Surrogate-model predictions

At the ML-r²SCAN+rVV10 level, cubic TbHg(110) covered by D022 NbGa$_{3}$(001) shows a separation work of 2.53 J m⁻².
According to ML-r²SCAN+rVV10, Fe(110) on top of B-terminated ScB$_{2}$(0001) (remark: this method has passed no lab check, and failed one on pairs that react) has an ideal work of separation (W$_{sep}$) of 5.5 J m⁻².
At the ML-r²SCAN+rVV10 level, Ni(001) on YPO4(100) (zircon structure) (remark: this method failed a lab check: a work of adhesion's change between two substrates) shows an ideal work of separation (W$_{sep}$) of 1 J m⁻².
At the ML-r²SCAN+rVV10 level, tetragonal CuAlSe$_{2}$(101) covered by cubic NiAl(110) (remark: this method failed a lab check: work of separation) shows a separation work of 1.2 J m⁻².
At the ML-r²SCAN+rVV10 level, hexagonal MgB$_{2}$(10$\bar{1}$1) covered by δ-NbN(100) shows a separation work of 1.96 J m⁻².
According to ML-r²SCAN+rVV10, trigonal IrGe$_{4}$(10$\bar{1}$0) covered by CsCl-type NdHg(100) has a separation work of 2.85 J m⁻².
According to ML-r²SCAN+rVV10, P42/m PdS(001) on I4/mmm Ca4As2O(001) has a separation work of 1.72 J m⁻².
At the ML-r²SCAN+rVV10 level, orthorhombic Cr$_{3}$C$_{2}$(101) covered by tetragonal Nb$_{5}$Se$_{4}$(110) shows a separation work of 2.16 J m⁻².
According to ML-r²SCAN+rVV10, trigonal SrMg$_{2}$Bi$_{2}$(0001) covered by rhombohedral RbSmS$_{2}$(0001) has a separation work of 0.24 J m⁻².
According to ML-r²SCAN+rVV10, orthorhombic Pb$_{2}$OClF(111) covered by hexagonal PtSn(10$\bar{1}$1) (remark: this method failed a lab check: work of separation) has a separation work of 0.94 J m⁻².
According to ML-r²SCAN+rVV10, Pnma BaBr2(001) on R-3c AlF3(10-11) has a separation work of 0.52 J m⁻².
At the ML-r²SCAN+rVV10 level, trigonal GeO$_{2}$(10$\bar{1}$1) covered by antifluorite Na$_{2}$Te(110) shows a separation work of 1.31 J m⁻².
According to ML-r²SCAN+rVV10, hexagonal Mg(0001) covered by body-centered tetragonal In(101) has a separation work of 1.13 J m⁻².
According to ML-r²SCAN+rVV10, orthorhombic Bi$_{2}$TeO$_{5}$(100) covered by cubic Fe(110) (remark: this method failed a lab check: work of separation) has a separation work of 2.07 J m⁻².
According to ML-r²SCAN+rVV10, thortveitite-type In$_{2}$Si$_{2}$O$_{7}$(110) covered by hexagonal VP(10$\bar{1}$0) (remark: this method failed a lab check: work of separation) has a separation work of 1.04 J m⁻².
According to ML-r²SCAN+rVV10, Pnma HfSi(210) on P4/nmm Ba2OTe(001) (remark: this method failed a lab check: work of separation) has a separation work of 0.88 J m⁻².
According to ML-r²SCAN+rVV10, cubic YNiBi(100) covered by tetragonal SrGa$_{4}$(112) (remark: this method failed a lab check: work of separation) has a separation work of 1.83 J m⁻².
According to ML-r²SCAN+rVV10, cubic Cs$_{2}$GeF$_{6}$(111) covered by hexagonal AlB$_{2}$(0001) (remark: this method failed a lab check: work of separation) has a separation work of 0.31 J m⁻².
According to ML-r²SCAN+rVV10, cubic Ti$_{2}$C(111) covered by cubic ScPt(111) has a separation work of 3.8 J m⁻².
At the ML-r²SCAN+rVV10 level, Pbam Ru5Si3(010) on P42/mbc SeO2(100) (remark: this method failed a lab check: work of separation) shows a separation work of 0.93 J m⁻².
At the ML-r²SCAN+rVV10 level, CsCl-type PrCd(100) covered by hexagonal MgB$_{2}$(10$\bar{1}$1) shows a separation work of 2.34 J m⁻².
According to ML-r²SCAN+rVV10, Bi(0001) on Ti-ended Ti2SC(0001) (211 MAX structure) (remark: this method has passed no lab check, and failed one on pairs that react) has an ideal work of separation (W$_{sep}$) of 1.87 J m⁻².
At the ML-r²SCAN+rVV10 level, delafossite PtCoO$_{2}$(0001) covered by cubic V$_{3}$Ge(100) shows a separation work of 6.12 J m⁻².
At the ML-r²SCAN+rVV10 level, orthorhombic NbB(010) covered by tetragonal Ni$_{2}$B(101) shows a separation work of 5.26 J m⁻².